Learned estimates of DFT results (not calculations).

ML-r2SCAN+rVV10 with HSE06 band edges run on Al6S10Sb4Sn3Te5 [P63], Te antisite on the Al site, at the chemical potential limit most favorable to the defect (remark: further charges may be stable) finished: defect formation energy at mid-gap = 2.25 eV
ML-r2SCAN+rVV10 with HSE06 band edges run on tantalum(110) (Im-3m)/bismuth metasilicate (100) (Cmc21) interface (remark: this method failed a lab check) finished: ΦBn = 1.26 eV